Estimates for ideal, clean interfaces

lanthanum(001)/B-terminated rhombohedral MoB2-type molybdenum diboride (0001) interface
functional: ML-estimated r²SCAN+rVV10
remark: this method has passed no lab check, and failed one on pairs that react
work of separation: 3.8 J m-2

molybdenum phosphide (0001)/Pd3S(001) junction
functional: ML-estimated r²SCAN+rVV10
work of separation: 3.71 J m-2